{"formula": "(Nb₂O₅)₀.₂₈₄(BaO)₀.₅₆₈(La₂O₃)₀.₀₆₈(SiO₂)₀.₀₈₁ glass", "xc": "ML-r2SCAN+rVV10", "remark": "a learned potential made the glass", "density (d) [g/cm3]": 5.0}
{"formula": "CaSi2O5", "sg": "Pnma", "case": "H on O's site", "xc": "ML-DFT-HSE06", "remark": "further charges may be stable", "charge-state transition level (+1/0) referenced to the VBM [eV]": 4.8}
{"formula": "CaRuPtGe₂", "sg": "I4̄m2, #119", "xc": "ML-DFT-r2SCAN", "predicted bandgap [eV]": 0.0}
{"formula": "Ba₃DyMg₁₂TaSi₈", "sg": "Cmcm, #63", "xc": "ML-DFT-r2SCAN", "plasma energy [eV]": 1.4}
{"formula": "Cs₃BiTe₃", "sg": "P2₁3, #198", "case": "temperature: 300", "xc": "ML-r2SCAN+rVV10", "mean κ_lat at 300 K with no phonon–isotope scattering (r2SCAN phonon BTE) [W/m·K]": 0.24}
{"formula": "cubic Rb₂TeCl₆(100) on top of cubic Li₂Te(110)", "xc": "ML-r2SCAN+rVV10", "remark": "this method failed a lab check", "interfacial work of separation [J/m2]": 0.2}
{"formula": "BaSnSb₂S₆", "sg": "P2, #3", "xc": "ML-DFT-r2SCAN", "effective mass of a hole (m*h) [mₑ]": 1.2}
{"formula": "Rh₅Sn", "sg": "C2/m, #12", "case": "neutral Rh vacancy defect (v_Rh), rhodium-rich environment", "xc": "ML-DFT-r2SCAN", "E_f [eV]": 0.9}
{"formula": "(201) VAsC₂ surface", "sg": "P2₁3, #198", "xc": "ML-DFT-PBEsol", "γ_surf [J/m2]": 0.8}
{"formula": "GeSi₄H₂", "sg": "P3m1, #156", "xc": "ML-DFT-r2SCAN", "static εr": 9}
{"formula": "Sn₅₉Ga₆Si₄S₃₁ glass (at.%)", "xc": "ML-r2SCAN+D3", "remark": "a learned potential made the glass", "formation energy per atom (ΔEf) [eV atom⁻¹]": -0.2}
{"formula": "Cr", "sg": "Im-3m", "case": "Cr migration by the vacancy mechanism, path: the easiest", "xc": "ML-r2SCAN on a learned potential's paths", "E_mig [eV]": 1.7}
{"formula": "(001) Nb₅O₇ surface", "sg": "P4/mmm, #123", "xc": "ML-DFT-r2SCAN", "work function Φ [eV]": 4.1}
{"formula": "SrCuScSe₂S", "sg": "Cmcm, #63", "case": "substitutional Li impurity at the Sr site (Li_Sr)", "xc": "ML-r2SCAN with HSE06 band edges", "remark": "further charges may be stable", "charge-state transition level (0/-1) referenced to the VBM [eV]": 0.0}
{"formula": "Yb₄Ag₈Sn₇P", "sg": "R3̄m, #166", "xc": "ML-PBEsol + SOC", "electron-phonon resistivity at 300 K [μΩ·cm]": 37}
{"formula": "CaSc₄FeSiSe₅", "sg": "Pmm2, #25", "xc": "ML-PBEsol + SOC", "electron-phonon resistivity at 300 K [μΩ·cm]": 79}
{"formula": "ZrCo₂NiO₄", "sg": "I4/mcm, #140", "xc": "ML-r2SCAN+U+rVV10", "modulus of rigidity (G) [GPa]": 45}
{"formula": "cobalt(II) carbonate", "sg": "P3₂21, #154", "xc": "ML-rev-vdW-DF2", "predicted bandgap [eV]": 1.1}
{"formula": "ZnInNi₂GeAsIr₂", "sg": "F4̄3m, #216", "xc": "ML-DFT-HSE06", "predicted bandgap [eV]": 0.0}
{"formula": "Ba₁₀Al₃In₄GaP₂₄", "sg": "P1, #1", "case": "temperature: 300", "xc": "ML-r2SCAN+rVV10", "mean κ_lat at 300 K with no phonon–isotope scattering (r2SCAN phonon BTE) [W/m·K]": 1.4}
{"formula": "monolayer phosphorene on a NbSe₂ electrode", "xc": "ML-r2SCAN+rVV10 with HSE06 band edges", "remark": "this method failed a lab check", "Schottky barrier height for electrons [eV]": 1.3}
{"formula": "C₈₁Si₁₁H₈ glass (density 2.823 g/cm³)", "xc": "ML-r2SCAN+rVV10", "remark": "a learned potential made the glass", "Young's modulus (Y) [GPa]": 409}
{"formula": "FrCsRbInF₆", "sg": "P2₁/c, #14", "xc": "ML-DFT-HSE06", "high-frequency dielectric constant": 2.1}
{"formula": "VGe7Se16", "sg": "P-6m2", "xc": "ML-r2SCAN+rVV10", "formation energy [eV atom⁻¹]": -0.3}
{"formula": "Zr₅Sn₃S", "sg": "P6₃/mcm, #193", "xc": "ML-PBEsol + SOC", "electron-phonon resistivity at 300 K [μΩ·cm]": 64}
{"formula": "Ti₂AlB₆", "sg": "P6/mmm, #191", "xc": "ML-DFT-PBEsol", "electron-phonon resistivity at 300 K [μΩ·cm]": 9}
{"formula": "β-Al0.75In0.25GaO3/β-AlGaO3 on β-Al0.25Ga1.75O3(−201)", "xc": "an ML model of a dielectric-dependent hybrid + SOC", "remark": "this method failed a lab check", "conduction band offset of β-AlGaO₃ with respect to β-Al₀.₇₅In₀.₂₅GaO₃ [eV]": 0.3}
{"formula": "Rb₃KS₂", "sg": "P4̄m2, #115", "case": "300 K", "xc": "ML-r2SCAN+rVV10", "κ_lat without phonon-isotope scattering [W/m·K]": 1.8}
{"formula": "C₁₂H₃₃F₁₂N₆NaO₁₂Si₂", "sg": "P1̄, #2", "xc": "ML-r2SCAN+rVV10", "bulk modulus B0 [GPa]": 19}
{"formula": "LiGaCu₂O₆", "sg": "P2₁, #4", "case": "Cu_Ga + Ga_Cu antisite pair, charge: 0", "xc": "ML-DFT-r2SCAN", "E_f (close antisite pair) [eV]": 0.2}
{"formula": "(CH₄)₈(CS₂)", "sg": "C2, #5", "case": "substitutional B impurity at the C site (B_C)", "xc": "an ML model of the study of a defect (r2SCAN+rVV10, against HSE06's band edges)", "remark": "further charges may be stable", "mid-gap defect formation energy in the most favourable chemical-potential limit [eV]": 1.4}
{"formula": "Sr₂Mg(BO₃)₂", "sg": "C2/m, #12", "xc": "ML-DFT-HSE06", "predicted bandgap [eV]": 6.6}